ML-r²SCAN gives non-crystalline Si0.82Ta0.15Ti0.03O2.075 (remark: a learned potential made the glass) a per-atom formation energy of -2.93 eV atom⁻¹.
ML-r2SCAN+rVV10 predicts that monoclinic ScIn2Ga3Se3S3(30-2) (No. 14) has an ionization potential of 5.16 eV.
an ML model of a dielectric-dependent hybrid + spin-orbit coupling predicts that the β-Al0.25In0.5Ga1.25O3–β-Al0.75In0.25GaO3 heterointerface, coherently strained to (001)-oriented β-Ga2O3 (remark: this method failed a lab check) has a conduction-band offset (β-Al0.75In0.25GaO3 minus β-Al0.25In0.5Ga1.25O3) of 0.63 eV.
ML-r²SCAN gives monoclinic AgHgVO4(11-1) (No. 15) (from the bulk band edges) an ionization potential of 6.28 eV.
ML-r²SCAN gives rhombohedral AuAl31O48 (No. 146) (calculated at 300 K) an isotopically pure κ_ph of 14.0 W/m·K.
ML-HSE predicts that Nb on Hf's site in Ba3HfF10 (Cmcm) (remark: further charges may be stable) has an E(0/−1) - E_VBM of 7.16 eV.
ML-r²SCAN predicts that amorphous In97W3 oxide (remark: a learned potential made the glass) has a static relative permittivity of 16.7.
ML-r2SCAN+rVV10 predicts that tetragonal CsAuCl3(001)/rhombohedral BaSiF6(10-10) (remark: this method failed a lab check) has an interfacial work of separation of 0.24 J m-2.